Surrogate-model predictions

1. Cs2PbCl6(100) (Fm-3m)/RbCl(100) (Fm-3m) stack: ML-estimated r2SCAN+rVV10 ideal work of separation (W_sep) 0.14 J m⁻²
2. MoTe2(001) (P21/m)/BAs(110) (F-43m) stack: ML-estimated r2SCAN+rVV10 (remark: this method failed a lab check: work of separation) ideal work of separation (W_sep) 0.28 J m⁻²
3. TaSb2(10-1) (C2/m)/RbLaO2(0001) (R-3m) stack: ML-estimated r2SCAN+rVV10 (remark: this method failed a lab check: work of separation) ideal work of separation (W_sep) 0.44 J m⁻²
4. HfTe5(010) (Cmcm)/NaYS2(10-11) (R-3m) stack: ML-estimated r2SCAN+rVV10 (remark: this method failed a lab check: work of separation) ideal work of separation (W_sep) 0.31 J m⁻²
5. Pm-3m YMg(110) on Pmmn Ag3Sn(100): ML-estimated r2SCAN+rVV10 ideal work of separation (W_sep) 2.19 J m⁻²
6. NdMg2(110) (Fd-3m)/PdHg(110) (P4/mmm) stack: ML-estimated r2SCAN+rVV10 ideal work of separation (W_sep) 2.32 J m⁻²
7. Os(0001) on NaTaO3(120) (orthorhombic perovskite structure): ML-estimated r2SCAN+rVV10 (remark: this method failed a lab check: a work of adhesion's change between two substrates) separation work 1.1 J m⁻²
8. Pd4S(100) (P-421c)/GdTaO4(001) (P2/c) stack: ML-estimated r2SCAN+rVV10 (remark: this method failed a lab check: work of separation) ideal work of separation (W_sep) 1.3 J m⁻²
9. Ac(111) (Fm-3m)/NiSi2(111) (Fm-3m) stack: ML-estimated r2SCAN+rVV10 ideal work of separation (W_sep) 3.06 J m⁻²
10. W(111) (Im-3m)/TaN(100) (Fm-3m) stack: ML-estimated r2SCAN+rVV10 ideal work of separation (W_sep) 4.07 J m⁻²
11. P21/c MoO2(010) on P-3m1 Ba5Ta4O15(0001): ML-estimated r2SCAN+rVV10 (remark: this method failed a lab check: work of separation) ideal work of separation (W_sep) 0.54 J m⁻²
12. Rb2PbCl6(110) (Fm-3m)/HfO2(110) (Fm-3m) stack: ML-estimated r2SCAN+rVV10 ideal work of separation (W_sep) 0.43 J m⁻²